formula; symmetry; method; electronic dielectric constant
Lu₂SiGeS₃O₁₆; Pm, #6; ML-DFT-HSE06; 2.61